Rough figures, taken from calculations and perturbed at random

monoclinic HfO2, Al-on-Hf substitution and one Sc atom in place of a host Hf atom on neighbouring sites | approximate HSE06 | equilibrium binding energy at mid-gap -0.04 eV